Estimated by a model fitted to DFT

## hexagonal WB₂(0001)/B2 PrHg(110) junction
ML-estimated r2SCAN+rVV10 results
ideal work of separation (W_sep): 3.04 J m⁻²

## Fm-3m La(111) on Pm-3m TlCl(110)
ML-estimated r2SCAN+rVV10 results
remark: this method failed a lab check: work of separation
ideal work of separation (W_sep): 1.22 J m⁻²

## tetragonal Y₂BiO₂(001)/rhombohedral Bi₄Se₃(0001) junction
ML-estimated r2SCAN+rVV10 results
ideal work of separation (W_sep): 2.56 J m⁻²

## IrO₂(100) (rutile type) covered by Re(0001)
ML-estimated r2SCAN+rVV10 results
remark: this method has passed no lab check, and failed one on pairs that react
separation work: 3.83 J m⁻²

## Mo₂C(101) (ζ-Fe2N type) covered by TiN(001)
ML-estimated r2SCAN+rVV10 results
remark: this method has passed no lab check, and failed one on pairs that react
separation work: 3.18 J m⁻²

## hexagonal Ho(101̄0)/orthorhombic NbB(111) junction
ML-estimated r2SCAN+rVV10 results
ideal work of separation (W_sep): 3.68 J m⁻²

## rhombohedral TlErS₂(0001)/rhombohedral Fe₂O₃(0001) junction
ML-estimated r2SCAN+rVV10 results
ideal work of separation (W_sep): 0.44 J m⁻²

## face-centered cubic Pd(110)/cubic ZnS(100) junction
ML-estimated r2SCAN+rVV10 results
remark: this method failed a lab check: work of separation
ideal work of separation (W_sep): 2.45 J m⁻²

## hexagonal NbB₂(101̄1)/face-centered cubic Rh(110) junction
ML-estimated r2SCAN+rVV10 results
ideal work of separation (W_sep): 4.32 J m⁻²

## orthorhombic NiGe(001)/monoclinic AlNbO₄(001) junction
ML-estimated r2SCAN+rVV10 results
remark: this method failed a lab check: work of separation
ideal work of separation (W_sep): 0.57 J m⁻²

## cubic ZrN(100)/tetragonal BiOF(001) junction
ML-estimated r2SCAN+rVV10 results
remark: this method failed a lab check: work of separation
ideal work of separation (W_sep): 1.21 J m⁻²

## cubic LaMg₂(111)/tetragonal WSi₂(110) junction
ML-estimated r2SCAN+rVV10 results
ideal work of separation (W_sep): 2.79 J m⁻²